* Ti$_3$ReAl$_3$Ge$_2$ [P$\bar{6}$2m], neutral Re-site vacancy (V$_{\mathrm{Re}}$), Re-rich limit: ML-DFT (r2SCAN) formation energy 2.68 eV
* C$_5$H$_{10}$N$_2$O$_5$ [C2/c]: ML-r2SCAN+rVV10 (remark: without LO-TO splitting) highest-frequency Γ mode without LO–TO splitting 3392 1/cm
* amorphous Si83La17 oxide: ML-hybrid DFT (HSE06) (remark: a learned potential made the glass) estimated band gap including tail states 5.87 eV
* Fe–Si–B glass (77 at.% Fe, 4 at.% Si and 19 at.% B): ML-DFT (r2SCAN) (remark: a learned potential made the glass) gravimetric density 7.22 g/cm3
* KW$_2$P$_3$O$_{14}$(110) [Pbcn]: ML-DFT (r2SCAN) ionisation energy 7.58 eV
* YCd$_2$AgGe$_2$Te$_6$ [Pmc2$_1$], single Cd ↔ Ge site swap, charge: 0: ML-r2SCAN+rVV10 formation energy of a close antisite pair -0.03 eV
* Zr$_2$N [P4$_2$/mnm]: ML-r2SCAN+rVV10 heat of formation -1.43 eV/atom
* Li$_8$Fe$_3$NiGe$_2$Au$_6$ [I4mm]: ML-DFT (r2SCAN) estimated band gap 0.00 eV
* Pt$_2$Sn$_3$/diamond(001) Schottky junction: ML-r2SCAN with HSE06 band edges (remark: this method failed a lab check) n-type Schottky barrier height 4.56 eV
* amorphous Tl2O3 on GaN: ML-r2SCAN with hybrid band edges (remark: a learned potential made the glass; this method failed a lab check) conduction-edge offset (barrier for electrons) -0.25 eV
* CuHoS$_2$ [P2/m]: ML-DFT (r2SCAN) (remark: 4f levels left out) estimated band gap 1.37 eV
* SnTiO$_4$ [P$\bar{4}$2$_1$m], neutral O-site vacancy (V$_{\mathrm{O}}$), O-rich limit: ML-hybrid DFT (HSE06) formation energy 4.04 eV
* crystalline HfOsC$_2$ deposited on amorphous ZrO$_2$, interfacial oxygen 4.5 nm⁻²: ML-DFT (r2SCAN) (remark: a learned potential made the glass) ideal work of separation with unrelaxed surfaces 3.77 J m⁻²
* SrScAgTe$_3$ [P2$_1$/m], Ga dopant on a Sc site (Ga$_{\mathrm{Sc}}$): ML-r2SCAN+rVV10 with HSE06 band edges (remark: further charges may be stable) (1-/0) charge transition level above the VBM 0.78 eV
* YNi$_2$P$_2$(103) [I4/mmm]: ML-DFT (r2SCAN) work function Φ 3.92 eV
* Ia$\bar{3}$ Dy$_2$O$_3$(110)/F$\bar{4}$3m BeTe(110) stack: ML-r2SCAN+rVV10 with HSE06 band edges (remark: 4f levels left out) VBO (Dy$_2$O$_3$ relative to BeTe) -3.12 eV
* Ca$_6$NiIn$_2$ [P$\bar{6}$2m]: ML-DFT (r2SCAN) bulk modulus K 30.1 GPa
* amorphous CaO/4H-SiC interface: ML-r2SCAN with hybrid band edges (remark: a learned potential made the glass; this method failed a lab check) conduction-edge offset (barrier for electrons) -0.60 eV
* amorphous Zr68Si23Te9 oxide: ML-r2SCAN with HSE06's shift (remark: a learned potential made the glass; this method failed a lab check) estimated optical band gap (Tauc) 4.78 eV
* Pb$_2$Ti$_3$O$_8$ [C2/m], W dopant on a Ti site (W$_{\mathrm{Ti}}$): ML-DD-RSH-CAM (remark: further charges may be stable) (0/1+) charge transition level above the VBM 2.70 eV
* P4/nmm PrOI(001) on F-43m AlAs(110), fit 2: ML-r2SCAN+rVV10 with HSE06 band edges (remark: 4f levels left out) VBO (PrOI relative to AlAs) -1.22 eV
* ordered Hg$_{0.75}$Mg$_{0.25}$Te [P$\bar{4}$3m], single Mg ↔ Hg site swap, charge: 0: ML-r2SCAN+rVV10 formation energy of a close antisite pair 0.03 eV
* Ag$_2$MgSiSe$_3$O(001) [Cm]: ML-DFT (r2SCAN) specific surface energy 0.34 J m⁻²
* K2Na2TeS [Pc]: ML-r2SCAN+rVV10 estimated band gap 2.53 eV